Surrogate-model predictions

## Sc$_{3}$InN(100) [Pm$\bar{3}$m]/AgYTe$_{2}$(001) [P$\bar{4}$2$_{1}$m] stack
estimated r²SCAN+rVV10 results
remark: this method failed a lab check: work of separation
work per unit area to separate the interface into two free surfaces: 1.5 J m⁻²

## PtS(001) [P4$_{2}$/mmc]/BaSnO$_{3}$(110) [Pm$\bar{3}$m] stack
estimated r²SCAN+rVV10 results
work per unit area to separate the interface into two free surfaces: 0.97 J m⁻²

## TaNi$_{2}$(001) [I4/mmm]/In$_{2}$O$_{3}$(100) [Ia$\bar{3}$] stack
estimated r²SCAN+rVV10 results
remark: this method failed a lab check: work of separation
work per unit area to separate the interface into two free surfaces: 2.73 J m⁻²

## Fm-3m NbN(100) on P42/mnm GeO2(100)
estimated r²SCAN+rVV10 results
remark: this method failed a lab check: work of separation
work per unit area to separate the interface into two free surfaces: 1.93 J m⁻²

## LaCuO$_{2}$(01$\bar{1}$2) [R$\bar{3}$m]/CuGaS$_{2}$(101) [I$\bar{4}$2d] stack
estimated r²SCAN+rVV10 results
work per unit area to separate the interface into two free surfaces: 1.01 J m⁻²

## BaAg$_{2}$(011) [Imma]/V$_{6}$Si$_{5}$(110) [Ibam] stack
estimated r²SCAN+rVV10 results
work per unit area to separate the interface into two free surfaces: 1.72 J m⁻²

## Au(110) [Fm$\bar{3}$m]/GaAs(110) [F$\bar{4}$3m] stack
estimated r²SCAN+rVV10 results
remark: this method failed a lab check: work of separation
work per unit area to separate the interface into two free surfaces: 1.35 J m⁻²

## TaB$_{2}$(10$\bar{1}$1) [P6/mmm]/FeB(210) [Pnma] stack
estimated r²SCAN+rVV10 results
work per unit area to separate the interface into two free surfaces: 3.03 J m⁻²

## BaO(100) [Fm$\bar{3}$m]/In$_{2}$S$_{3}$(001) [I4$_{1}$/amd] stack
estimated r²SCAN+rVV10 results
work per unit area to separate the interface into two free surfaces: 0.88 J m⁻²

## Ti$_{3}$O(0001) [P$\bar{3}$1c]/Al(111) [Fm$\bar{3}$m] stack
estimated r²SCAN+rVV10 results
work per unit area to separate the interface into two free surfaces: 3.64 J m⁻²

## Pd$_{3}$Sn(111) [Pm$\bar{3}$m]/MoN(11$\bar{2}$0) [P6$_{3}$mc] stack
estimated r²SCAN+rVV10 results
work per unit area to separate the interface into two free surfaces: 2.8 J m⁻²

## Cr$_{3}$C(011) [Pnma]/CaAl$_{4}$O$_{7}$(110) [C2/c] stack
estimated r²SCAN+rVV10 results
remark: this method failed a lab check: work of separation
work per unit area to separate the interface into two free surfaces: 2.48 J m⁻²

## Hf$_{2}$Te(100) [C2/m]/RbO(011) [Immm] stack
estimated r²SCAN+rVV10 results
remark: this method failed a lab check: work of separation
work per unit area to separate the interface into two free surfaces: 0.29 J m⁻²

## SrHCl(001) [P4/nmm]/Ba$_{2}$ZrO$_{4}$(001) [I4/mmm] stack
estimated r²SCAN+rVV10 results
work per unit area to separate the interface into two free surfaces: 0.48 J m⁻²

## Ir(100) [Fm$\bar{3}$m]/Ni$_{3}$Sn$_{4}$(20$\bar{1}$) [C2/m] stack
estimated r²SCAN+rVV10 results
work per unit area to separate the interface into two free surfaces: 3.88 J m⁻²

## P63/mmc TaS2(0001) on Fd-3m NdMg2(111)
estimated r²SCAN+rVV10 results
work per unit area to separate the interface into two free surfaces: 2.44 J m⁻²

## TiAlN$_{2}$(001) [P4/mmm] [rock salt (100)]/LuRh$_{2}$(110) [Fd$\bar{3}$m] stack
estimated r²SCAN+rVV10 results
work per unit area to separate the interface into two free surfaces: 3.14 J m⁻²

## I4/mmm Y2BiO2(101) on Fm-3m Co2MnSi(111)
estimated r²SCAN+rVV10 results
work per unit area to separate the interface into two free surfaces: 2.15 J m⁻²

## P-6m2 TaN(10-11) on Fm-3m ThO2(111)
estimated r²SCAN+rVV10 results
remark: this method failed a lab check: work of separation
work per unit area to separate the interface into two free surfaces: 1.96 J m⁻²

## Nb$_{5}$Si$_{3}$(100) [I4/mcm]/Na(110) [Im$\bar{3}$m] stack
estimated r²SCAN+rVV10 results
work per unit area to separate the interface into two free surfaces: 1.26 J m⁻²

## P4/mbm Hf3Si2(110) on Cmcm TaB(111)
estimated r²SCAN+rVV10 results
work per unit area to separate the interface into two free surfaces: 4.52 J m⁻²

## Pm-3m CoAl(110) on I-42d CuInS2(101)
estimated r²SCAN+rVV10 results
remark: this method failed a lab check: work of separation
work per unit area to separate the interface into two free surfaces: 1.72 J m⁻²

## Pd$_{3}$Te$_{2}$(010) [Cmcm]/SrSn(010) [Cmcm] stack
estimated r²SCAN+rVV10 results
work per unit area to separate the interface into two free surfaces: 1.57 J m⁻²

## CoGa(110) [Pm$\bar{3}$m]/SiO$_{2}$(01$\bar{1}$1) [P3$_{2}$21] stack
estimated r²SCAN+rVV10 results
remark: this method failed a lab check: work of separation
work per unit area to separate the interface into two free surfaces: 1.45 J m⁻²